* Mn5Te8 [F-43m]: ML-DFT (r2SCAN) R(450 nm) 38.0 %